- amorphous Zr72Al28 oxide: ML-r2SCAN (remark: a learned potential made the glass) DC dielectric constant 19.8
- Ta2O5–GeO2–SiO2 glass (70.9 mol% Ta2O5, 20.5 mol% GeO2, 8.5 mol% SiO2): ML-r2SCAN (remark: a learned potential made the glass) DC dielectric constant 15.9
- (Al2O3)0.62(Ta2O5)0.35(La2O3)0.03 glass: ML-r2SCAN (remark: a learned potential made the glass) DC dielectric constant 12.2
- C56Si24H20 glass (density 2.326 g/cm³): ML-r2SCAN (remark: a learned potential made the glass) DC dielectric constant 10.9